Estimates for ideal, clean interfaces

B3 AlSb(111)A/rhombohedral Cs2O(0001) was studied in estimated r2SCAN+rVV10, where its ideal work of separation (W_sep) equals 0.35 J/m2.
Within estimated r2SCAN+rVV10, hexagonal SrPd5(10-10)/cubic LiBr(100) (remark: this method failed a lab check: work of separation) is found to have an ideal work of separation (W_sep) of 0.57 J/m2.
cubic PbTe(111)/rhombohedral In6WO12(0001) was studied in estimated r2SCAN+rVV10, where its ideal work of separation (W_sep) equals 0.46 J/m2.
Within estimated r2SCAN+rVV10, cubic HfW2(110)/orthorhombic La2TiO5(001) (remark: this method failed a lab check: work of separation) is found to have an ideal work of separation (W_sep) of 2.31 J/m2.
the Ni2Si(101) (Co2Si type)–Pt(001) interface was studied in estimated r2SCAN+rVV10 (remark: this method has passed no lab check, and failed one on pairs that react), where its separation work equals 4.49 J/m2.
P63/mmc Zr2InN(0001) on Pnma CaSnO3(010) was studied in estimated r2SCAN+rVV10 (remark: this method failed a lab check: work of separation), where its ideal work of separation (W_sep) equals 4.7 J/m2.
TiSi2(010) [Cmcm]/cubic ZrRu(110) was studied in estimated r2SCAN+rVV10, where its ideal work of separation (W_sep) equals 3.87 J/m2.
monoclinic BiSe2(100)/half-Heusler TaRuSb(110) was studied in estimated r2SCAN+rVV10, where its ideal work of separation (W_sep) equals 2.59 J/m2.
hexagonal TaB2(10-12)/cubic InAs(100) was studied in estimated r2SCAN+rVV10 (remark: this method failed a lab check: work of separation), where its ideal work of separation (W_sep) equals 2.61 J/m2.
Within estimated r2SCAN+rVV10, Cmc21 Bi2SiO5(100) on Pnma Ba3GeO(010) is found to have an ideal work of separation (W_sep) of 1.3 J/m2.
Within estimated r2SCAN+rVV10, tetragonal AlGaAs2(100) [zincblende (110)]/tetragonal ZnSnAs2(110) is found to have an ideal work of separation (W_sep) of 1.75 J/m2.
Pnnm PtGe2(101) on Fm-3m RbF(100) was studied in estimated r2SCAN+rVV10 (remark: this method failed a lab check: work of separation), where its ideal work of separation (W_sep) equals 0.45 J/m2.
P-4m2 CdZnTe2(112) [zincblende (110)] on C2/m BaBiO3(10-1) was studied in estimated r2SCAN+rVV10, where its ideal work of separation (W_sep) equals 0.92 J/m2.
monoclinic Ni3Sn4(001)/rhombohedral AgScO2(01-12) was studied in estimated r2SCAN+rVV10 (remark: this method failed a lab check: work of separation), where its ideal work of separation (W_sep) equals 1 J/m2.
Pm-3m NbIr3(100) on P63/mmc Zr(10-10) was studied in estimated r2SCAN+rVV10, where its ideal work of separation (W_sep) equals 5.94 J/m2.
cubic MgAu(110)/fcc Cu(110) was studied in estimated r2SCAN+rVV10, where its ideal work of separation (W_sep) equals 2.68 J/m2.
Within estimated r2SCAN+rVV10, cubic SrTl(111)/hexagonal MoS2(0001) (remark: this method failed a lab check: work of separation) is found to have an ideal work of separation (W_sep) of 1.13 J/m2.
Within estimated r2SCAN+rVV10, rhombohedral Bi(01-12)/tetragonal Hf2Ge(211) is found to have an ideal work of separation (W_sep) of 1.82 J/m2.
L12-ordered CuAu3(111)/face-centered cubic Au(111) was studied in estimated r2SCAN+rVV10, where its ideal work of separation (W_sep) equals 2.54 J/m2.
Within estimated r2SCAN+rVV10, I41/amd MoB(001) on C2/m Ni3Sn4(001) is found to have an ideal work of separation (W_sep) of 2.75 J/m2.
Within estimated r2SCAN+rVV10, orthorhombic CaTi2O4(021)/hexagonal Mg(0001) is found to have an ideal work of separation (W_sep) of 2.1 J/m2.
Within estimated r2SCAN+rVV10, orthorhombic ScGe(010)/orthorhombic Ru5Si3(010) is found to have an ideal work of separation (W_sep) of 3.58 J/m2.
Within estimated r2SCAN+rVV10, P4/mbm Hf3Ge2(110) on I4/mcm Mo5Si3(101) is found to have an ideal work of separation (W_sep) of 4.6 J/m2.
hexagonal Ru7B3(11-20)/cubic KBr(110) was studied in estimated r2SCAN+rVV10 (remark: this method failed a lab check: work of separation), where its ideal work of separation (W_sep) equals 0.79 J/m2.